## InxGa1−xN (x = 0.25)–AlxGa1−xN (x = 0.875) heterointerface (substrate: AlN(0001))
ML-HSE06 with spin–orbit coupling results
remark: this method failed a lab check
conduction band discontinuity ΔE_c (positive if higher in Al0.875Ga0.125N): 1.7 eV

## Ag2 Ge1 Te4 Zn1 (I-4, tetragonal), temperature: 300
ML-r2SCAN+rVV10 results
κ_L (avg., isotopically pure, 300 K, r2SCAN-BTE): 1.2 W m-1 K-1

## interface between CuZn (110) and MgWO4 (−111)
ML-r2SCAN+rVV10 with HSE06 band edges results
n-type barrier height: 0.7 eV

## C12H34B12P4 (P-1, triclinic)
ML-r2SCAN+rVV10 results
valence-band hole effective mass: 10 m_0